Estimates for ideal, clean interfaces

the hexagonal Ti3AlC2(0001)/monoclinic CaAl4O7(11-1) interface was studied in estimated r2SCAN+rVV10 (remark: this method failed a lab check: work of separation), where its work of separation equals 2.8 J/m². Within estimated r2SCAN+rVV10, the tetragonal Sn(101)/hexagonal Hf(10-11) interface is found to have a work of separation of 3.1 J/m².